## C$_{2}$H$_{6}$AgNO$_{4}$S$_{2}$ in P2$_{1}$/c, #14
ML-r2SCAN+rVV10 results
CBM effective mass: 0.9 mₑ

## Mg3N2 in C2/m
ML-DFT-r2SCAN results
CBM effective mass: 0.23 mₑ

## C$_{10}$H$_{19}$Br$_{2}$N$_{3}$ in P2$_{1}$, #4
ML-r2SCAN+rVV10 results
CBM effective mass: 6 mₑ

## Ti$_{4}$Ge$_{2}$B$_{6}$Mo$_{3}$O$_{28}$ in Pbcm, #57
ML-r2SCAN+U results
CBM effective mass: 9 mₑ

## Rb$_{3}$NpSb$_{2}$Te$_{6}$ in C2/m, #12
ML-r2SCAN+rVV10 results
CBM effective mass: 0.7 mₑ

## Be$_{8}$H$_{7}$IO in P2$_{1}$2$_{1}$2$_{1}$, #19
ML-r2SCAN+rVV10 results
CBM effective mass: 1.2 mₑ

## NaMn$_{3}$FeO$_{8}$ in Cm, #8
ML-r2SCAN+U results
CBM effective mass: 4 mₑ

## PbCN$_{2}$ in Pnma, #62
ML-r2SCAN+rVV10 results
CBM effective mass: 0.5 mₑ